ML-r2SCAN meta-GGA gives an amorphous SiO₂–HfO₂ dielectric stack whose cerium oxide interlayer contains 3.6×10¹⁴ cations per square centimetre (remark: a learned potential made the glass; this method failed a lab check; the HfO2 is largely crystalline) a threshold voltage shift of -0.486 V. ML-r2SCAN meta-GGA gives monoclinic CoGeMg₂P₈Si₄ [C2/c, No. 15] a static dielectric constant ε_0 of 15.4.